Surrogate-model predictions

rhombohedral LaAlO3, interstitial S [-2]
functional: ML-predicted r2SCAN
migration barrier: 1.29 eV

germanium, Se_Ge–V_Ge pair [0]
functional: ML-HSE06
activation energy for migration: 1.56 eV

GeO2 in P42/mnm, interstitially diffusing Co in the +2 charge state, rutile
functional: ML-HSE06
migration barrier: 0.6 eV

zinc-blende ZnTe, diffusing As interstitials with charge +3
functional: ML-estimated r2SCAN
activation energy for migration: 1.07 eV

HfSiO4 in I41/amd, migration of interstitial Zn, zircon-type, charge +1
functional: ML-predicted r2SCAN
long-range migration barrier: 0.11 eV

Y2O3, P in interstitial configuration, q = +5, bixbyite
functional: surrogate r2SCAN
activation energy for migration: 2.65 eV

TiC in Fm-3m, Ga_Ti-V_Ti pair, rock-salt
functional: surrogate r2SCAN
migration barrier: 4.98 eV

GaP in F-43m, F(i)(+1), zinc-blende
functional: ML-estimated r2SCAN
diffusion barrier: 1.5 eV